Values estimated by a neural network for possibly hypothetical materials (not calculations)

BaSr₂Co₃IF₁₁ in #2 by ML-r2SCAN (remark: without LO-TO splitting) => highest zone-center phonon 465 cm-1